* MgIn–Si (001) interface: ML-r2SCAN with HSE06 band edges (remark: this method failed a lab check) electron barrier 0.39 eV
* TaNi2–ZnO (0001) interface: ML-r2SCAN with HSE06 band edges (remark: this method failed a lab check) electron barrier -0.79 eV
* NbIr–GaN (10-10) interface: ML-r2SCAN with HSE06 band edges (remark: this method failed a lab check) electron barrier 0.85 eV
* FeGe on 4H-SiC(000-1): ML-r2SCAN with HSE06 band edges (remark: this method failed a lab check) electron barrier 1.40 eV
* FeZn13 on In2AsP(001): ML-r2SCAN with HSE06 band edges (remark: this method failed a lab check) electron barrier -0.02 eV
* MoRh3–InGaP2 (001) interface: ML-r2SCAN with HSE06 band edges (remark: this method failed a lab check) electron barrier 0.85 eV
* Ca2In on 6H-SiC(000-1): ML-r2SCAN with HSE06 band edges (remark: this method failed a lab check) electron barrier 2.11 eV
* V3B2–AlSb (001) interface: ML-r2SCAN with HSE06 band edges (remark: this method failed a lab check) electron barrier 1.00 eV
* Ni3Sn4–3C-SiC (001) interface: ML-r2SCAN with HSE06 band edges (remark: this method failed a lab check) electron barrier 0.69 eV
* TiSi2 on β-Ga2O3(-201): ML-r2SCAN with HSE06 band edges (remark: this method failed a lab check) electron barrier -0.15 eV
* Er3Si5–ZnO (000-1) interface: ML-r2SCAN with HSE06 band edges (remark: this method failed a lab check; 4f levels left out) electron barrier -0.26 eV
* ZrCo2–ZnO (000-1) interface: ML-r2SCAN with HSE06 band edges (remark: this method failed a lab check) electron barrier 0.06 eV